Estimated by a model fitted to DFT

Crystal	Symmetry	Case	Method	Binding energy (positive if they attract) (B_Hf(+1) + Ca_Hf(0) → B_Hf–Ca_Hf(+1)) [eV]
monoclinic HfO2	P21/c, monoclinic	(Ca(Hf)–B(Hf)) defect complex	surrogate HSE06	1.62